Machine-learning estimates (not first-principles results):

Compound  Space group  System  Theory  Remark  Result
tin tetraborate  Pmn21, no. 31  -  ML-DFT-r2SCAN  -  high-frequency dielectric constant ε∞ 3.72
Fe2B(101) grown on Ti5Si3(0001)  -  -  ML-r2SCAN+rVV10  this method failed a lab check  work of separation (WoS) 4.53 J m⁻²
amorphous SiO2/HfO2 with an oxide layer of 50% In and 50% P  -  -  ML-DFT-r2SCAN  a learned potential made the glass; this method failed a lab check; the HfO2 is largely crystalline  ΔVth -0.257 V
Mg2Si(110) grown on Pb2OClF(001)  -  -  ML-r2SCAN+rVV10  this method failed a lab check  work of separation (WoS) 0.98 J m⁻²
AgInSiS4  I-4, no. 82  -  ML-DFT-r2SCAN  -  high-frequency dielectric constant ε∞ 5.46
ML WS2/a-AlDyO3 interface  -  -  ML-r2SCAN with hybrid band edges  a learned potential made the glass; this method failed a lab check; 4f levels left out  conduction-edge offset (barrier for electrons) 2.74 eV
Ca3ScN3  Pnma, no. 62  absolute temperature 300 K  ML-r2SCAN+rVV10  -  isotopically pure κph 4.9 W m-1 K-1
orthorhombic lead(II) oxide (PbO)  No. 57  Ce substituting for Pb  ML-r2SCAN+rVV10 with HSE06 band edges  further charges may be stable  (+/0) thermodynamic transition level above the valence band edge 2.95 eV
amorphous Si23Sb12Se65  -  -  ML-DFT-HSE06  a learned potential made the glass  estimated bandgap without tail states 2.63 eV
Ba2Zn(PO4)2  P21/c, no. 14  -  ML-DFT-HSE06  -  estimated energy gap 6.31 eV
ErPt3/BAs(110)  -  -  ML-DFT-r2SCAN  -  energy per unit interface area 0.95 J m⁻²
aluminum tantalate  P-1, no. 2  hydrogen in an interstitial position (H(i))  an ML model of the study of a defect (r2SCAN, against HSE06's band edges)  further charges may be stable  defect formation energy (DFE) with EF at the center of the band gap, under defect-favoring growth conditions 0.41 eV
SrV2O6(001) grown on InP(110)  -  -  ML-r2SCAN+rVV10  this method failed a lab check  work of separation (WoS) 0.45 J m⁻²
bixbyite-type Y2O3(110)/Zn(0001) interface  -  -  ML-r2SCAN+rVV10 with HSE06 band edges  -  n-type Schottky barrier 2.13 eV
ScRh2B2C  I4/mmm, no. 139  -  ML-DFT-r2SCAN  -  compression modulus 219 GPa
TaO2At  Cmcm  -  ML-DFT-r2SCAN  -  compression modulus 61 GPa
Li2UI6  P-31c, no. 163  -  ML-r2SCAN+rVV10  -  effective hole mass 7.1 m_0
NdCu2Ga2  I4/mmm, no. 139  -  ML-DFT-r2SCAN  -  compression modulus 98 GPa
amorphous Ge24Te76  -  -  an ML model of a learned potential  -  ρ 5.34 g cm⁻³
Te2SO7  Pmn21, no. 31  fluorine-for-tellurium substitution (FTe)  ML-DD-RSH-CAM  further charges may be stable  (+/0) thermodynamic transition level above the valence band edge 1.80 eV
YSnSbO6  P-31c, no. 163  -  ML-DFT-r2SCAN  -  effective mass of electrons 0.41 m_0
amorphous B6Fe56La34Ti4  -  -  ML-DFT-r2SCAN  a learned potential made the glass  ΔEf 0.11 eV atom⁻¹
Re4O9Cl8  P-1, no. 2  rhenium-on-oxygen antisite (ReO)  ML-DFT-HSE06  further charges may be stable  (+/0) thermodynamic transition level above the valence band edge 1.01 eV
In0.375Ga0.625N–Al0.125Ga0.875N heterointerface grown on GaN(10−10)  -  -  ML-HSE06+SOC  this method failed a lab check  valence band offset of In0.375Ga0.625N with respect to Al0.125Ga0.875N 0.43 eV